- R-3m NaInS2(10-11) on C2/c Li3TaO4(001): ML-r2SCAN+rVV10 with HSE06 band edges valence offset (film less substrate) 1.71 eV